Estimates for ideal, clean interfaces

We ran estimated r²SCAN+rVV10 on Tl (0001) deposited on Ni₂B (112) (remark: this method has passed no lab check, and failed one on pairs that react) and found that its ideal work of separation (W_sep) is 2.02 J/m².
When P4/mmm CoPt(001) on R3m KBrO3(11-20) is calculated with estimated r²SCAN+rVV10 (remark: this method failed a lab check: work of separation), the separation work is 3.63 J/m².
When a CuSe₂ (010)/CdZnTe₂ (100) [zincblende (110)] stack is calculated with estimated r²SCAN+rVV10 (remark: this method failed a lab check: work of separation), the separation work is 0.28 J/m².
When a TiSe (10-10)/ErSb (100) stack is calculated with estimated r²SCAN+rVV10, the separation work is 0.72 J/m².
We ran estimated r²SCAN+rVV10 on a ZrGe₂ (010)/YGe (001) stack and found that its separation work is 2.13 J/m².
When a Cd (0001)/hexagonal ZnS (0001)A stack is calculated with estimated r²SCAN+rVV10 (remark: this method failed a lab check: work of separation), the separation work is 0.65 J/m².
When a WSi₂ (110)/CaMg₂N₂ (0001) stack is calculated with estimated r²SCAN+rVV10 (remark: this method failed a lab check: work of separation), the separation work is 1.54 J/m².
When a HfB₂ (0001)/AgI (100) stack is calculated with estimated r²SCAN+rVV10 (remark: this method failed a lab check: work of separation), the separation work is 2.18 J/m².
We ran estimated r²SCAN+rVV10 on a ZrTe (10-11)/PrMg₂ (111) stack and found that its separation work is 1.92 J/m².
We ran estimated r²SCAN+rVV10 on La (001) deposited on baddeleyite-structured ZrO₂ (−111) (remark: this method failed a lab check: a work of adhesion's change between two substrates) and found that its ideal work of separation (W_sep) is 1.49 J/m².
When Pm-3m TiTc(110) on Fm-3m HfO2(110) is calculated with estimated r²SCAN+rVV10 (remark: this method failed a lab check: work of separation), the separation work is 2.15 J/m².
When P-6m2 ZrTe(10-11) on Pm-3m YPd3(111) is calculated with estimated r²SCAN+rVV10, the separation work is 2.73 J/m².